{"formula": "Tb(SH)S", "sg": "P21/m", "xc": "ML-r2SCAN+rVV10", "remark": "without LO-TO splitting", "ω_max(Γ) [cm⁻¹]": 2695}
{"formula": "NaCaMgFeHf4O12", "sg": "C2", "xc": "ML-r2SCAN+U", "remark": "without LO-TO splitting", "ω_max(Γ) [cm⁻¹]": 740}
{"formula": "La2MnTlMg2O2", "sg": "P-4m2", "xc": "ML-r²SCAN", "remark": "without LO-TO splitting", "ω_max(Γ) [cm⁻¹]": 374}
{"formula": "AcS", "sg": "Fm-3m", "xc": "ML-r2SCAN+rVV10", "remark": "without LO-TO splitting", "ω_max(Γ) [cm⁻¹]": 223}
{"formula": "LaGdCuTiO6", "sg": "P-1", "xc": "ML-r2SCAN+U", "remark": "without LO-TO splitting", "ω_max(Γ) [cm⁻¹]": 719}
{"formula": "Sr3Si2O6(OH)2·2H2O", "sg": "Cc", "xc": "ML-r²SCAN", "remark": "without LO-TO splitting", "ω_max(Γ) [cm⁻¹]": 3567}
{"formula": "MgZn3Si4As4P4", "sg": "C2/c", "xc": "ML-r2SCANh", "remark": "without LO-TO splitting", "ω_max(Γ) [cm⁻¹]": 482}
{"formula": "Cs2NaAs", "sg": "P63/mmc", "xc": "ML-r2SCAN+rVV10", "remark": "without LO-TO splitting", "ω_max(Γ) [cm⁻¹]": 166}